A fitted model's guesses for real and hypothetical materials (not calculations)

Ru (11-20)/single-layer BiOCl contact by ML-r²SCAN+rVV10 with HSE06 band edges (remark: this method failed a lab check) → n-SBH -0.3 eV
Nb2CS2/single-layer PdSe2 contact by ML-r²SCAN+rVV10 with HSE06 band edges (remark: this method failed a lab check) → n-SBH 1.7 eV
NiTe2/single-layer SnSe2 contact by ML-r²SCAN+rVV10 with HSE06 band edges (remark: this method failed a lab check) → n-SBH 0.2 eV
Ti2CCl2/single-layer MoSe2 contact by ML-r²SCAN+rVV10 with HSE06 band edges (remark: this method failed a lab check) → n-SBH 0.9 eV
Au (111)/single-layer SnSe contact by ML-r²SCAN+rVV10 with HSE06 band edges (remark: this method failed a lab check) → n-SBH 1.0 eV
Ni (110)/single-layer MoSSe (Se side down) contact by ML-r²SCAN+rVV10 with HSE06 band edges (remark: this method failed a lab check) → n-SBH 0.9 eV
Cr (100)/single-layer MoSe2 contact by ML-r²SCAN+rVV10 with HSE06 band edges (remark: this method failed a lab check) → n-SBH 0.8 eV
monolayer Bi2Te3 on Td-WTe2 by ML-r²SCAN+rVV10 with HSE06 band edges (remark: this method failed a lab check) → n-SBH -0.3 eV
monolayer GaTe on TiN(100) by ML-r²SCAN+rVV10 with HSE06 band edges (remark: this method failed a lab check) → n-SBH 0.2 eV
Al (110)/single-layer SnS2 contact by ML-r²SCAN+rVV10 with HSE06 band edges (remark: this method failed a lab check) → n-SBH 0.9 eV
TaC (100)/single-layer MoSi2N4 contact by ML-r²SCAN+rVV10 with HSE06 band edges (remark: this method failed a lab check) → n-SBH 0.0 eV
monolayer phosphorene on IrO2(110) by ML-r²SCAN+rVV10 with HSE06 band edges (remark: this method failed a lab check) → n-SBH 0.3 eV
monolayer GeSe on Ag(100) by ML-r²SCAN+rVV10 with HSE06 band edges (remark: this method failed a lab check) → n-SBH 0.7 eV
Pd (111)/single-layer GeSe contact by ML-r²SCAN+rVV10 with HSE06 band edges (remark: this method failed a lab check) → n-SBH 0.9 eV
monolayer Bi2Se3 on ZrN(100) by ML-r²SCAN+rVV10 with HSE06 band edges (remark: this method failed a lab check) → n-SBH -0.9 eV
RhTe2/single-layer MoSSe (Se side down) contact by ML-r²SCAN+rVV10 with HSE06 band edges (remark: this method failed a lab check) → n-SBH 1.2 eV
graphite/single-layer SnSe contact by ML-r²SCAN+rVV10 with HSE06 band edges (remark: this method failed a lab check) → n-SBH 1.3 eV
NiSi2 (111)/single-layer ZrNCl contact by ML-r²SCAN+rVV10 with HSE06 band edges (remark: this method failed a lab check) → n-SBH 0.2 eV
Ta (111)/single-layer antimonene contact by ML-r²SCAN+rVV10 with HSE06 band edges (remark: this method failed a lab check) → n-SBH 1.2 eV
VSe2/single-layer GeS contact by ML-r²SCAN+rVV10 with HSE06 band edges (remark: this method failed a lab check) → n-SBH 1.9 eV
VN (100)/single-layer h-BN contact by ML-r²SCAN+rVV10 with HSE06 band edges (remark: this method failed a lab check) → n-SBH 2.4 eV
monolayer BiOCl on TiS2 by ML-r²SCAN+rVV10 with HSE06 band edges (remark: this method failed a lab check) → n-SBH 1.3 eV
monolayer MoSSe (Se side down) on TaN(110) by ML-r²SCAN+rVV10 with HSE06 band edges (remark: this method failed a lab check) → n-SBH 0.6 eV
NbSe2/single-layer SnS2 contact by ML-r²SCAN+rVV10 with HSE06 band edges (remark: this method failed a lab check) → n-SBH 0.8 eV
TiS2/single-layer h-BN contact by ML-r²SCAN+rVV10 with HSE06 band edges (remark: this method failed a lab check) → n-SBH 4.0 eV
Co (10-10)/single-layer PtSe2 contact by ML-r²SCAN+rVV10 with HSE06 band edges (remark: this method failed a lab check) → n-SBH 1.1 eV
Ta (100)/single-layer h-BN contact by ML-r²SCAN+rVV10 with HSE06 band edges (remark: this method failed a lab check) → n-SBH 1.7 eV
monolayer WSSe (S side down) on Al(110) by ML-r²SCAN+rVV10 with HSE06 band edges (remark: this method failed a lab check) → n-SBH 0.3 eV
As (0001)/single-layer MoSSe (Se side down) contact by ML-r²SCAN+rVV10 with HSE06 band edges (remark: this method failed a lab check) → n-SBH 0.7 eV
NiSi2 (110)/single-layer InSe contact by ML-r²SCAN+rVV10 with HSE06 band edges (remark: this method failed a lab check) → n-SBH 0.5 eV
TiC (100)/single-layer WSi2N4 contact by ML-r²SCAN+rVV10 with HSE06 band edges (remark: this method failed a lab check) → n-SBH 1.4 eV
NbS2/single-layer phosphorene contact by ML-r²SCAN+rVV10 with HSE06 band edges (remark: this method failed a lab check) → n-SBH 1.3 eV